These calculated values have been blurred a little, so none is exact

Formula  Symmetry  Case  Functional  Remark  Result
4H-SiC  P63mc  C on Si's site next to vanadium (V, which isn't a vacancy) on Si's site  approximate hybrid DFT (HSE06)  -  E_bind for C_Si^{0} + vanadium_Si^{1+} → (C_Si-vanadium_Si)^{1+} (> 0 is attractive) 0.41 eV
monoclinic HfO2  No. 14  Ti–S defect pair (TiHf–SO)  approximate hybrid DFT (HSE06)  -  E_bind for S_O^{0} + Ti_Hf^{1-} → (S_O-Ti_Hf)^{1-} (> 0 is attractive) 0.41 eV
beta-Ga2O3  No. 12  Si–Cl defect pair (SiGa–ClO)  approximate hybrid DFT (HSE06)  at or just beyond a band edge in HSE06  charge-state transition level (0/2+) referenced to the VBM 4.69 eV
wurtzite GaN  P63mc  Cd on Ga's site next to Zn on Ga's site  approximate hybrid DFT (HSE06)  -  charge-state transition level (2-/1-) referenced to the VBM 1.43 eV